Machine-learning estimates, not calculations

Compound, Theory, Remark, Work of separation [J m-2]
Sr(111) on IrO2(101) (rutile structure), ML-estimated r²SCAN+rVV10, "this method has passed no lab check, and failed one on pairs that react", 3.16
orthorhombic HfSi2 (010) on top of hexagonal LaCu2 (0001), ML-estimated r²SCAN+rVV10, -, 3.35
bcc Ta (110) on top of tetragonal Cs2HgO2 (001), ML-estimated r²SCAN+rVV10, this method failed a lab check: work of separation, 0.45
hexagonal ScB2 (0001) on top of cubic SrTl (110), ML-estimated r²SCAN+rVV10, -, 2.75
Pnma TiSi(001) on P6222 NbSi2(10-10), ML-estimated r²SCAN+rVV10, -, 3.29
AlB2-type ThNi2 (0001) on top of cubic AlP (111)B, ML-estimated r²SCAN+rVV10, this method failed a lab check: work of separation, 3.54
B2 YAg (100) on top of tetragonal Mo5Ge3 (100), ML-estimated r²SCAN+rVV10, -, 2.96
monoclinic Ta6S (10-1) on top of cubic LiCl (100), ML-estimated r²SCAN+rVV10, this method failed a lab check: work of separation, 0.66